Approximate values from a learned model (not first-principles results)

tetragonal Sr4AtN2F in No. 81
functional: ML-r2SCAN+rVV10 shifted to the HSE06 gap
predicted onset–gap separation (E_onset − E_gap): 0.17 eV

monoclinic SrBa5Te6 in No. 12
functional: ML-r2SCAN shifted to the HSE06 gap with spin–orbit coupling
predicted onset–gap separation (E_onset − E_gap): 0.48 eV

Ba2YF7 in C2/c
functional: ML-r2SCAN shifted to the HSE06 gap
predicted onset–gap separation (E_onset − E_gap): 0.16 eV

orthorhombic C4H3AlF2LiNO4 in No. 62
functional: ML-r2SCAN+rVV10 shifted to the HSE06 gap
predicted onset–gap separation (E_onset − E_gap): 0.08 eV